Estimated by a model fitted to DFT

Q: What does estimated HSE06 give for a pair made of Mn substituting for Ga and the vanadium interstitial in wurtzite GaN (P6_3mc, hexagonal)?
A: The binding energy (Mn_Ga⁰ + vanadium_i²⁺ -> (Mn_Ga–vanadium_i)²⁺, positive = bound) is 1.61 eV.

Q: What does estimated HSE06 give for one Li atom in an interstitial position next to the La-on-Al substitution in alpha-Al2O3 (R-3c)?
A: The charge-conserving binding energy for La_Al(0) + Li_i(-1) → La_Al–Li_i(-1) is 0.82 eV.